Estimated by a model fitted to DFT

Q: What does surrogate r2SCAN+rVV10 give for P4/nmm LaOCl(001) on P-62m SrAs(10-10)?
A: The separation work is 0.6 J m-2.